Estimates, from a fitted model

ML-estimated static dielectric constant ε(0)
Sr4PrBi3O10: 24
Y9Er2Nb3O24: 22
Ca4Ga3GdO10: 13
AlNbO6Ti: 26
BeAsSiO4(OH): 6.2
CoCu2Si2O7: 7.2
Ba2Mg0.8Zn0.2MoO6: 21
SrNi3Ti4O12: 58
La6SeO12: 17
CsZr0.79W1.21O6: 20
Nd2CaRuO6 (P21/c, no. 14): 20
Sr2Yb2Te3O2 (P21/c, no. 14): 16
KTaZn3Cl12: 5.8
Ba2Zn2Sb2O: 21
CsNd0.95La0.05Nb2O7: 61
La2Nd6SnNiO15: 25